Output of a DFT surrogate for possibly hypothetical materials

With ML-DFT (r2SCAN), we obtain for La₃RhSn₂ (space group Pnma) an interband ε2 (2 eV) of 16.9.

Calculations on Y5ScAg6 (space group Cmmm) with ML-DFT (r2SCAN) yield an interband ε2 (2 eV) of 5.84.